All results below come from a machine-learned surrogate that estimates what the named method would give; none is a calculation or measurement. Some random noise has been added.

Method: estimated r²SCAN; property: relaxed separation work; structure: SiO2(101) (α-cristobalite structure) coated with Pt(001), with 8.2 C atoms per square nanometre at the boundary (remark: not checked against measurements); value: 0.1 J m-2.
System: a vanadium-for-zinc substitution paired with cobalt at an interstitial site in ZnTe; functional: estimated HSE; binding energy E_b (neutral pair from neutral constituents, positive if bound): 2.4 eV.
Turning to Ni on Cd's site next to Si on Te's site in zinc-blende CdTe (F-43m), the estimated HSE binding energy E$_b$ (neutral defects, positive means attraction) amounts to 1.53 eV.
This section concerns Bi on the Si sublattice at the plane of contact between Pt and Si(110) (remark: an idealized interface), whose segregation energy (best interface site versus semiconductor bulk, negative values favour pile-up) in estimated r²SCAN is about -2.0 eV.
Estimated full dissociation energy (cost of separating the cluster into a vacancy and individual dopants, all neutral) for the GeBe2V cluster in Si-I (estimated HSE): 3.69 eV.
[estimated r²SCAN] The relaxed interfacial work of separation for NiAl(110)/ReB2(10-10) (rhenium diboride structure) with O at 4.6 atoms per nm² between film and substrate (remark: not checked against measurements) is 2.0 J m-2.
For Au on B's site next to interstitial Ru in cubic BAs (F-43m), the estimated HSE binding energy (positive if they attract) (between neutral defects) is 2.3 eV.
Entry for the a-Sn0.6Zn0.4O1.6/Si(001) heterointerface hosting an interstitial Pd atom (remark: an idealized interface; a learned potential made the glass): estimated r²SCAN segregation energy (energy change on moving the dopant from inside the semiconductor to its most stable interface site) = -0.2 eV.
Density functional theory with estimated HSE puts the pair binding energy for a complex of an added Cu atom on top of the layer and a vacant W site at nearest-neighbour separation in single-layer WSe2 (remark: all defects neutral) at 3.5 eV.
In the estimated r²SCAN description of Tl (hcp) on Si(001) with substitutional Ge at the interface (remark: an idealized interface), the dopant segregation energy is -0.3 eV.
In this work, the solute segregation energy (energy with the dopant at its preferred interface site less that with it in the semiconductor) for Zn at an interstitial site at the Ta2AlC/Si(111) interface (remark: an idealized interface) at the estimated r²SCAN level is -1.6 eV.
[estimated HSE] The interstitial trapping energy (energy before capture minus energy after, neutral charge states throughout) for a single CV defect in diamond-cubic Ge after capturing an extra C atom between lattice sites is 3.80 eV.
The binding energy (positive if they attract) (between neutral defects) that estimated HSE assigns to the bromine–manganese complex (Br_O–Mn_Sc) in cubic O3Sc2 is 1.34 eV.
[estimated r²SCAN] The interface segregation energy (lowest-energy interface site minus semiconductor bulk site) for an interstitial Ag atom at the interface that Si(001) forms with a-HfO2 (remark: an idealized interface; a learned potential made the glass) is about -1.4 eV.
The interfacial work of separation for ZrO2(111) (baddeleyite structure) covered first with 0.62 ML of Cl and then with Ir(111) (remark: this method failed a lab check: a work of adhesion's change between two substrates), according to estimated r2SCAN+rVV10, is 0.5 J m-2.
Entry for a substitutional C atom placed at the Zr5Pb3-on-Si(001) interface (remark: an idealized interface): estimated r²SCAN dopant segregation energy (best interface site relative to the semiconductor interior, negative if the interface is preferred) = about -0.9 eV.
